compound & space group & functional & distance to the next valence band [eV] \\
\hline
C13H8ClN3O & P-1 & ML-r²SCAN+rVV10 & 0.05 \\
hexagonal SrCuNi$_3$O$_8$ & P6$_3$mc & ML-r²SCAN+U & 0.01 \\
monoclinic NaHg$_2$O$_2$Cl & Cc & ML-r2SCAN & 0.09 \\
monoclinic Ca$_2$V$_3$O$_8$ & C2/m & ML-r²SCAN+U & 0.11 \\
Ba6Sb3As & P21/c & ML-r²SCAN+rVV10 & 0.00 \\
AuPa(VO4)2 & C2/m & ML-r2SCAN & 0.11 \\
monoclinic CaY$_4$S$_7$ & Cm & ML-r²SCAN+rVV10 & 0.39 \\
monoclinic CsCeS$_2$F & P2$_1$/m & ML-r²SCAN+rVV10 & 0.03 \\
monoclinic K$_2$RbYLu$_2$S$_6$ & C2/m & ML-r²SCAN+rVV10 & 0.00 \\
monoclinic Na$_3$TbU$_2$N$_6$ & C2/m & ML-r2SCAN & 0.30 \\
tetragonal Tl$_3$InBr$_4$ & I4/mmm & ML-r²SCAN+rVV10 & 0.83 \\
rhombohedral Cs$_3$Na$_3$SnBr$_8$ & R$\bar{3}$m & ML-r²SCAN+rVV10 & 1.23 \\
Zr(SO3)2 & P21/c & ML-r2SCAN & 0.02 \\
AgGaIn4S8 & P-1 & ML-r2SCAN & 0.02 \\
tetragonal BaWSe$_4$ & I4$_1$/a & ML-r²SCAN+rVV10 & 0.00 \\
NaSc2F7 & Cmmm & ML-r2SCAN & 0.05 \\